Estimated by a model fitted to DFT

cubic BaMoO₃(111) grown on tetragonal BiOI(001) by surrogate r2SCAN+rVV10 (remark: this method failed a lab check: work of separation) → work of separation 1.07 J/m²
CsCl-type SmRh(111) grown on trigonal BaMg₂Bi₂(0001) by surrogate r2SCAN+rVV10 (remark: this method failed a lab check: work of separation) → work of separation 2.04 J/m²
tetragonal Mo₃B₂(110) grown on tetragonal ZnCN₂(110) by surrogate r2SCAN+rVV10 (remark: this method failed a lab check: work of separation) → work of separation 1.5 J/m²
monoclinic Pt₆Si₅(001) grown on cubic MgAg(110) by surrogate r2SCAN+rVV10 → work of separation 2.66 J/m²
Cd(0001) on a fluorite-type BaF₂(110) substrate by surrogate r2SCAN+rVV10 (remark: this method failed a lab check: a work of adhesion's change between two substrates) → work of separation 0.38 J/m²
bcc Na(100) grown on cubic MgS(100) by surrogate r2SCAN+rVV10 (remark: this method failed a lab check: work of separation) → work of separation 0.39 J/m²
tetragonal Sn(100) grown on cubic ZrN(100) by surrogate r2SCAN+rVV10 → work of separation 1.42 J/m²
Pm-3m TmAu(100) on Pm-3m ZrIr3(100) by surrogate r2SCAN+rVV10 → work of separation 4.49 J/m²
Mo(110) on a B-type pentoxide-type Ta₂O₅(111) substrate by surrogate r2SCAN+rVV10 (remark: this method failed a lab check: a work of adhesion's change between two substrates) → work of separation 1.88 J/m²
oP₁₀-CrB₄(001) grown on orthorhombic PbBr₂(001) by surrogate r2SCAN+rVV10 (remark: this method failed a lab check: work of separation) → work of separation 0.79 J/m²
P63/mmc Ti2GaN(10-10) on P63/mmc Be(0001) by surrogate r2SCAN+rVV10 → work of separation 1.97 J/m²
rhombohedral GaF₃(01-12) grown on M-LiTa₃O₈(110) by surrogate r2SCAN+rVV10 → work of separation 0.78 J/m²
Pb(111) on a rock salt-type MgO(001) substrate by surrogate r2SCAN+rVV10 (remark: this method failed a lab check: a work of adhesion's change between two substrates) → work of separation 0.43 J/m²
hexagonal TaB₂(10-11) grown on orthorhombic BeSiN₂(100) by surrogate r2SCAN+rVV10 (remark: this method failed a lab check: work of separation) → work of separation 2.24 J/m²
cubic TiNiSn(110) grown on cubic GaSb(110) by surrogate r2SCAN+rVV10 → work of separation 2.48 J/m²
cubic ScAs(100) grown on tetragonal Ba₄As₂O(001) by surrogate r2SCAN+rVV10 (remark: this method failed a lab check: work of separation) → work of separation 0.6 J/m²
cubic Ir(100) grown on cubic Laves phase PrPt₂(110) by surrogate r2SCAN+rVV10 → work of separation 4.44 J/m²
L12 CuAu₃(111) grown on β′-NbRu(101) by surrogate r2SCAN+rVV10 → work of separation 3.47 J/m²
Cmcm ZrSi(010) on R-3m Ti5Al2C3(0001) by surrogate r2SCAN+rVV10 → work of separation 4.33 J/m²
hexagonal MoSe₂(0001) grown on hexagonal GaN(0001)B by surrogate r2SCAN+rVV10 → work of separation 0.42 J/m²
Fm-3m Na2S(111) on Pm-3m BaSnO3(110) by surrogate r2SCAN+rVV10 → work of separation 0.56 J/m²
P4/mmm NbIr(110) on I4/mcm SrS2(001) by surrogate r2SCAN+rVV10 (remark: this method failed a lab check: work of separation) → work of separation 3.02 J/m²
tetragonal VNi₃(001) grown on spinel MgSc₂S₄(100) by surrogate r2SCAN+rVV10 (remark: this method failed a lab check: work of separation) → work of separation 1.9 J/m²
Zn(0001) on a S-ended 211 MAX-type Ti₂SC(0001) substrate by surrogate r2SCAN+rVV10 (remark: this method has passed no lab check, and failed one on pairs that react) → work of separation 1.02 J/m²
Pm-3m PbTiO3(100) on P4/nmm AgLaOS(102) by surrogate r2SCAN+rVV10 → work of separation 1.57 J/m²
tetragonal VNi₃(001) grown on tetragonal Ti₅Se₄(110) by surrogate r2SCAN+rVV10 → work of separation 2.28 J/m²
hexagonal PtSn(10-10) grown on tetragonal K₂PdCl₄(100) by surrogate r2SCAN+rVV10 (remark: this method failed a lab check: work of separation) → work of separation 0.36 J/m²
tetragonal RbAlF₄(100) grown on orthorhombic Sr₂Si(010) by surrogate r2SCAN+rVV10 → work of separation 0.64 J/m²
Mg(0001) on an O-ended delafossite-type PdCoO₂(0001) substrate by surrogate r2SCAN+rVV10 (remark: this method has passed no lab check, and failed one on pairs that react) → work of separation 4.76 J/m²
cubic HfB₁₂(111) grown on fcc Pd(111) by surrogate r2SCAN+rVV10 → work of separation 4.9 J/m²
CuZn(110) on a B-type pentoxide-type Nb₂O₅(110) substrate by surrogate r2SCAN+rVV10 (remark: this method failed a lab check: a work of adhesion's change between two substrates) → work of separation 0.88 J/m²
orthorhombic OsP₂(010) grown on hexagonal Al₅C₃N(0001) by surrogate r2SCAN+rVV10 → work of separation 0.86 J/m²